Compound & Symmetry & Theory & Optical absorption edge at 10 μm⁻¹ (direct transitions only) [eV] \\
\hline
C4H10N4S2 & P2_1/c, monoclinic & ML-r2SCAN+rVV10 shifted to the HSE06 gap & 5.6 \\
K3 Np1 Sc2 Se6 & C2/m, monoclinic & ML-r2SCAN shifted to the HSE06 gap & 2.4 \\
Ba1 Ca2 F6 & C2/m, monoclinic & ML-r2SCAN shifted to the HSE06 gap & 9.6 \\
Ba4 O12 Si3 Zr1 & P2_1, monoclinic & ML-r2SCAN shifted to the HSE06 gap & 6.9 \\
Gd4 O12 Zr3 & P-1, triclinic & ML-r2SCAN shifted to the HSE06 gap & 6.3 \\
Br6 Cs2 V1 & C2/m, monoclinic & ML-r2SCAN+U+rVV10 shifted to the HSE06 gap & 1.9 \\
Br12 Pb1 Tl8 Zn1 & P2_1, monoclinic & ML-r2SCAN+rVV10 shifted to the HSE06 gap & 4.0 \\
Ca3 Lu2 O9 W1 & P-3m1, trigonal & ML-r2SCAN shifted to the HSE06 gap & 4.5 \\
Nd3N2SCl & Pnma & ML-r2SCAN+rVV10 shifted to the HSE06 gap & 3.3 \\
Si27H41NO8S & P1 & ML-r2SCAN+rVV10 shifted to the HSE06 gap & 4.1 \\
Br1 Nd3 S8 Si2 & C2/c, monoclinic & ML-r2SCAN shifted to the HSE06 gap & 4.2 \\
Cu1 S2 V1 & R3m, rhombohedral & ML-r2SCAN shifted to the HSE06 gap & 1.4 \\